Estimates from a network trained on simulations for possibly hypothetical materials (not simulated directly).

Calculations on a (118)-oriented BaRu₂As₂ surface (I4/mmm, no. 139) with ML-r2SCAN yield a vacuum work function of 3.39 eV.